Rough figures, taken from calculations and perturbed at random

monoclinic HfO2 in P21/c, Ca on Hf's site next to Sn on Hf's site | approximate HSE06 (remark: the host may rearrange around Ca_Hf–Sn_Hf(0); the host may rearrange around Ca_Hf(0)) | binding energy evaluated at the host's own trapped hole's level 0.38 eV
4H-SiC, complex of substitutional Al on the Si sublattice and a vacant Si site | approximate HSE06 (remark: Al_Si–v_Si(-1) can rearrange into a lower defect; Al_Si–v_Si can rearrange into a lower defect; v_Si can rearrange into a lower defect) | binding energy for E_F pinned at mid-gap -0.76 eV
wurtzite GaN, Be_Ga-Zn_Ga complex | approximate HSE06 | binding energy (positive if they attract) (Be_Ga(0) + Zn_Ga(-1) → Be_Ga–Zn_Ga(-1)) 0.56 eV
α-quartz SiO2, germanium substituting for silicon next to a V_Si vacancy | approximate HSE06 (remark: a lower state of Ge_Si–v_Si(+1) may be missing; Ge_Si–v_Si can rearrange into a lower defect) | pair binding energy at total charge +1 1.97 eV
silicon, Ge_Si-Se_Si complex | approximate HSE06 | fixed-charge binding energy (q = +1) 0.31 eV
zinc-blende InP, vacancy of In next to a vacancy of P | approximate HSE06 (remark: v_In can rearrange into a lower defect) | binding energy of the pair in charge state 0 2.47 eV